sodium iron titanium oxide (NaFeTiO4) [No. 26], (010)-oriented surface by ML-r²SCAN+U -> VBM depth below vacuum 6.30 eV
K4TiO4 [P-1], (101) surface by ML-DFT-r2SCAN -> VBM depth below vacuum 3.37 eV
La2As4O13 (110) surface [No. 15] by ML-DFT-r2SCAN -> VBM depth below vacuum 7.48 eV
AgNb3Se5F6 [C2/c], (001) surface by ML-DFT-r2SCAN -> VBM depth below vacuum 5.69 eV
Na2ZnGeO4 (100) surface [No. 33] by ML-r²SCAN+rVV10 -> VBM depth below vacuum 5.52 eV
P3N5 [P21/c], (010) surface by ML-DFT-r2SCAN -> VBM depth below vacuum 6.87 eV
sodium gallium bromide (NaGaBr4) [No. 62], (010)-oriented surface by ML-DFT-r2SCAN -> VBM depth below vacuum 7.59 eV
K2CdSbH (001) surface [No. 11] by ML-r²SCAN+rVV10 -> VBM depth below vacuum 2.84 eV
ZnNiP2O7 (001) surface [No. 2] by ML-DFT-r2SCAN -> VBM depth below vacuum 7.43 eV
Sb4O4ClF3 [P21/m], (001) surface by ML-r²SCAN+rVV10 -> VBM depth below vacuum 6.84 eV
Y2Sc2Te3Se2S2 (011) surface [No. 2] by ML-DFT-r2SCAN -> VBM depth below vacuum 5.59 eV
strontium zinc oxide (SrZn4O5) [No. 156], (11-20)-oriented surface by ML-DFT-r2SCAN -> VBM depth below vacuum 4.73 eV